Within ML-r2SCAN meta-GGA, largely disordered Sr on amorphous Al2O3 (remark: a learned potential made the glass; this method failed a lab check) is found to have a Φm,eff of 3.2 eV.

amorphous HfO2 with a crystalline PtGa overlayer, with 2 O/nm² at the interface was studied in ML-r2SCAN meta-GGA (remark: a learned potential made the glass; this method failed a lab check), where its Φm,eff equals 4.8 eV.

W3Sc on amorphous HfSiO4 was studied in ML-r2SCAN meta-GGA (remark: a learned potential made the glass; this method failed a lab check), where its Φm,eff equals 3.8 eV.

Within ML-r2SCAN meta-GGA, amorphous Al2O3 with a largely disordered BeCu overlayer (remark: a learned potential made the glass; this method failed a lab check) is found to have a Φm,eff of 4.1 eV.

amorphous SiO2 with a Sr3Ir overlayer was studied in ML-r2SCAN meta-GGA (remark: a learned potential made the glass; this method failed a lab check), where its Φm,eff equals 2.9 eV.

Within ML-r2SCAN meta-GGA, crystalline ZrC on amorphous HfSiO4 with 7 O/nm² between them (remark: a learned potential made the glass; this method failed a lab check) is found to have a Φm,eff of 4.0 eV.

amorphous ZrO2 with a HfY overlayer, with 2 O/nm² at the interface was studied in ML-r2SCAN meta-GGA (remark: a learned potential made the glass; this method failed a lab check), where its Φm,eff equals 3.5 eV.

Within ML-r2SCAN meta-GGA, amorphous ZrO2 with a Ni3Hf overlayer (remark: a learned potential made the glass; this method failed a lab check) is found to have a Φm,eff of 4.1 eV.

amorphous HfO2 with a MoV overlayer, with 7 O/nm² at the interface was studied in ML-r2SCAN meta-GGA (remark: a learned potential made the glass; this method failed a lab check), where its Φm,eff equals 4.3 eV.

Y3Hf on amorphous HfO2 was studied in ML-r2SCAN meta-GGA (remark: a learned potential made the glass; this method failed a lab check), where its Φm,eff equals 3.3 eV.

amorphous HfO2 with a crystalline TaMn overlayer was studied in ML-r2SCAN meta-GGA (remark: a learned potential made the glass; this method failed a lab check), where its Φm,eff equals 3.9 eV.

amorphous Al2O3 with a largely disordered Au3Pb overlayer was studied in ML-r2SCAN meta-GGA (remark: a learned potential made the glass; this method failed a lab check), where its Φm,eff equals 4.5 eV.

amorphous SiO2 with an AgHf overlayer was studied in ML-r2SCAN meta-GGA (remark: a learned potential made the glass; this method failed a lab check), where its Φm,eff equals 3.8 eV.

amorphous HfSiO4 with a crystalline CuTc overlayer, with 2 O/nm² at the interface was studied in ML-r2SCAN meta-GGA (remark: a learned potential made the glass; this method failed a lab check), where its Φm,eff equals 4.9 eV.

crystalline IrAg on amorphous ZrO2 with 2 O/nm² between them was studied in ML-r2SCAN meta-GGA (remark: a learned potential made the glass; this method failed a lab check), where its Φm,eff equals 5.0 eV.

Within ML-r2SCAN meta-GGA, amorphous HfO2 with an Ir3Sr overlayer (remark: a learned potential made the glass; this method failed a lab check) is found to have a Φm,eff of 3.6 eV.